ML-r²SCAN predicts that a Va_Zr (q = 0) center in cubic ZrAu4In [F-43m] (Zr-rich) has a formation enthalpy of 0.8 eV. ML-r²SCAN predicts that amorphous SiO2/HfO2 with an oxide layer of 75% W and 25% Ta (remark: a learned potential made the glass; this method failed a lab check; the HfO2 is largely crystalline) has a shift in threshold voltage of -0.22 V. ML-r²SCAN predicts that orthorhombic CsGe3As3 [Pnma] has a r2SCAN high-frequency relative permittivity of 10. ML-r2SCAN+rVV10 predicts that the orthorhombic NaBr2Cl (103) surface [Pnma] has an E_vac − E_VBM of 6.6 eV. ML-r²SCAN gives the τ-boride Hf2Co21B6 (111) surface a specific surface energy of 2.5 J/m^2. ML-r²SCAN gives triclinic C5H10N3O4P [P1] (remark: without LO-TO splitting) an ω_max(Γ) of 3461 1/cm. ML-r²SCAN predicts that ScAu2N [Fm-3m] has a room-temperature resistivity of 26 uOhm cm. ML-r²SCAN predicts that a pair of Mg_Li and Li_Mg antisite defects in tetragonal LiLaMg2 [P4_2/mmc] (charge: 0) has an antisite pair formation energy (nearby sites) of 0.1 eV. ML-r²SCAN predicts that the trigonal TiW2C3 (01-12) surface [P-3m1] has a specific surface energy of 1.9 J/m^2. ML-r2SCAN+rVV10 with HSE06 band edges gives P21/c La2Si2O7(011) on P63/mmc MoSe2(0001) a band offset VBM(La2Si2O7) − VBM(MoSe2) of -0.6 eV. an ML model of a dielectric-dependent hybrid + spin-orbit coupling gives La0.5Bi0.5Al0.75Sc0.25O3/La0.5Bi0.5ScO3, coherently strained to (001)-oriented SrTiO3 (remark: this method failed a lab check) a band offset CBM(La0.5Bi0.5ScO3) − CBM(La0.5Bi0.5Al0.75Sc0.25O3) of 0.1 eV. an ML model of a dielectric-dependent hybrid + spin-orbit coupling gives BaHf0.5Ge0.5O3/LaSc0.25Y0.75O3, coherently strained to (001)-oriented KNbO3 (remark: this method failed a lab check) a band offset CBM(LaSc0.25Y0.75O3) − CBM(BaHf0.5Ge0.5O3) of 0.7 eV. ML-r²SCAN gives hexagonal La2CuSiP2 [P6_3/mmc] a bulk elastic modulus of 88 GPa. an ML model of a learned potential predicts that a-Si0.73La0.27O1.18N0.46 has a mass density (ρ) of 3.8 g/cm3. ML-r2SCAN+rVV10 predicts that monoclinic C13H22O [Pm] has an effective mass of electrons of 4 m_e. ML-r2SCAN+rVV10 predicts that amorphous Ga53In27Sn12Hf8 oxide (remark: a learned potential made the glass) has a ΔE_form of -2.1 eV per atom. ML-r²SCAN predicts that a solid solution of gold in titanium at a temperature of 700 K has a grain boundary segregation free energy of -0.3 eV. ML-r²SCAN predicts that a Va_Pd (q = 0) center in trigonal Pd2Si3 [P-3m1] (Pd-rich) has a formation enthalpy of 1.8 eV. ML-r²SCAN gives orthorhombic Sr3PdP4 [Immm] a plasma energy of 1.4 eV. ML-r²SCAN gives an Er3Si5/CdS(000-1) stack an areal energy density of the interface of -1.4 J/m^2. ML-r²SCAN predicts that Be2Al2P2SeS [P-1] has an estimated band gap of 2.4 eV. ML-HSE06 gives the cubic Cs3FeF6 (221) surface [Fm-3m] (from the bulk band edges) an E_vac − E_VBM of 6.9 eV. ML-r²SCAN predicts that orthorhombic SrCaCs6Cu4N8 [Amm2] has an estimated band gap of 0.3 eV. ML-r2SCAN+rVV10 predicts that a-(Al2O3)0.252(HfO2)0.374(TiO2)0.335(La2O3)0.039 (remark: a learned potential made the glass) has a mass density (ρ) of 5.7 g/cm3.